Just to confirm, the room-temperature ML-estimated band gap E_g of CaZn1.58Cd0.42Sb2 is 0.56 electron volts.
Chapter 3 focuses on Ga5Se6, with an ML-estimated band gap energy of 2.03 eV.
As for BiOBr0.78I0.22, its ML-estimated band gap energy is 2.2 eV.
Using Ba1.94Sr0.06InBiSe5? Its ML-estimated band gap is 1.84 eV.